Learned estimates of DFT results for known or invented materials (not calculations):

ML-r2SCAN+rVV10 with HSE06 band edges predicts that Cd on H's site in C11H13N5 in P-1 (remark: further charges may be stable) has a transition level ε(-1/0) measured from the VBM of 2.88 eV. ML-r2SCAN with HSE06 band edges gives Mn substituting for Mg in ZnMgO2 in Pmc21 (remark: further charges may be stable) a transition level ε(-1/0) measured from the VBM of 4.60 eV.